Estimated by a model fitted to DFT

At the ML-predicted HSE06 level, the C_O substitutional defect directly beside the Cu_i defect in HfO2 [Pca21] (remark: shallow levels aren't counted) shows a transition level above valence band (-1/-3) of 5.41 eV.

According to ML-predicted HSE06, Ca substituting for Al paired with a Cu atom at an interstitial site in theta-Al2O3 [C2/m] (remark: shallow levels aren't counted) has a position of the +1/0 level above the VBM of 2.66 eV.